Estimated by a model fitted to DFT

crystal	symmetry	system	theory	remark	result
Cu2O	Pn-3m	Na on Cu's site next to S on O's site	surrogate HSE06	shallow levels aren't counted	ε(2+/+) − E$_v$ 0.08 eV
ordered Hf$_{0.5}$Zr$_{0.5}$O$_2$	#7	$\mathrm{Cd_{Hf}}$-$\mathrm{F_{i}}$ pair, chemically ordered alloy	ML-predicted HSE06	shallow levels aren't counted	ε(0/−) − E$_v$ 0.93 eV
GaN	-	$\mathrm{C_{N}}$-$\mathrm{Na_{Ga}}$ pair	ML-predicted HSE06	-	association energy (energy cost of separating the pair) for E$_F$ = E$_v$ + E$_g$/2 -0.27 eV
ferroelectric orthorhombic HfO$_2$	-	$\mathrm{Lu_{Hf}}$-$\mathrm{O_{i}}$ pair	ML-HSE06	shallow levels aren't counted	ε(−/3−) − E$_v$ 2.47 eV